Machine-learning estimates, not calculations

crystal, method, work of separation [J/m²]
Pm-3m Mg3NF3(100)/F-43m LuNiSb(110) interface, ML-predicted r2SCAN+rVV10, 0.86